Machine-learning estimates, not calculations

Within estimated HSE06, an extra, interstitial N atom beside a C atom at an interstitial site in bixbyite In2O3 [Ia-3] is found to have a binding energy for all-neutral constituents of 2.79 eV.

Within ML-HSE06, Ba on Hf's site next to Be on Hf's site in monoclinic HfO2 [P21/c] is found to have a neutral binding energy of 2.59 eV.

Within ML-HSE06, a complex of an extra H atom between lattice sites and substitutional Sb on the Si site at nearest-neighbour separation in 3C-SiC [F-43m] is found to have a binding energy with pair and constituents neutral of 1.62 eV.

Pt on the Ge sublattice in the first coordination shell of a single Cu interstitial in germanium was studied in estimated HSE06, where its binding energy (Fermi level at mid-gap) equals 0.59 eV.

Within ML-estimated HSE06, As on the Sr sublattice next to Lu occupying one Sr site in tetragonal SrTiO3 [I4/mcm] is found to have an energy gain upon As_Sr(+3) + Lu_Sr(+1) → As_Sr–Lu_Sr(+4) of 0.03 eV.

A complex of scandium in place of one aluminum atom and tantalum substituting for aluminum in zinc-blende AlAs [F-43m] was studied in ML-estimated HSE06, where its binding energy of the +1 complex equals 0.11 eV.

Within ML-predicted HSE06, Fe on Si's site next to Re on Si's site in β-Si3N4 is found to have a pair binding energy (Fe_Si(-2) + Re_Si(-1) → Fe_Si–Re_Si(-3)) of -0.32 eV.

S on N's site next to interstitial Li in wurtzite GaN was studied in ML-estimated HSE06, where its binding energy (Fermi level at mid-gap) equals -0.42 eV.

The Ca_Ce-Ca_Ce complex in ceria (CeO2) was studied in estimated HSE06, where its energy released by the reaction Ca_Ce(0) + Ca_Ce(0) → Ca_Ce–Ca_Ce(0) equals 1 eV.

Within estimated HSE06, interstitial C next to interstitial Cl in rock-salt MgO is found to have a binding energy when E_F lies at the valence band's top of -1.19 eV.

Interstitial F next to interstitial Mn in bulk 2H-WSe2 was studied in surrogate HSE06, where its binding energy of the pair in charge state 0 equals 0.56 eV.

Within ML-estimated HSE06, a nearest-neighbor pair of substitutional Ti on the B sublattice and Sc substituting for B in zinc-blende BAs is found to have a binding energy for all-neutral constituents of 0.1 eV.

The F_i-Na_i pair in HfZrO4 [Pc] (an ordered alloy) was studied in estimated HSE06, where its binding energy (positive if they attract) (Fermi level at the conduction band's bottom) equals 0.39 eV.

Within ML-predicted HSE06, the nearest-neighbour configuration of one Be atom in place of a host Al atom and Fe substituting for Al in wurtzite AlN is found to have a reaction energy gain for Be_Al(-1) + Fe_Al(-1) → Be_Al–Fe_Al(-2) of -0.43 eV.

The nearest-neighbour configuration of As on the Al sublattice and one P atom in place of a host O atom in α-Al2O3 was studied in surrogate HSE06, where its neutral-state association energy equals 2.45 eV.

Within surrogate HSE06, the F_O-Be_i pair in rhombohedral LaAlO3 [R-3c] is found to have a binding energy (positive if they attract) (between neutral defects) of 0.3 eV.